Estimates from a network trained on simulations for possibly hypothetical materials (not first-principles results):

| Formula | Method | Density [g cm⁻³] |
|---|---|---|
| amorphous Mg47As30Ta23 oxide | an ML model of a learned potential | 4.76 |
| Si<sub>0.63</sub>Sr<sub>0.37</sub>O<sub>x</sub> glass | an ML model of a learned potential | 3.18 |
| Te<sub>0.75</sub>Si<sub>0.16</sub>Ge<sub>0.09</sub> glass | an ML model of a learned potential | 4.87 |
| germanium oxynitride glass (GeON<sub>0.667</sub>) | an ML model of a learned potential | 3.89 |